Machine-learning estimates, not calculations

compound  theory  work of separation (WoS) [J m-2]
film of cubic ScAl$_{3}$(111) on hexagonal TaS$_{2}$(0001)  ML-r2SCAN+rVV10  1.78
film of CsCl-type YbPd(111) on AlB2-type YSi$_{2}$(11$\bar{2}$0)  ML-r2SCAN+rVV10  2.72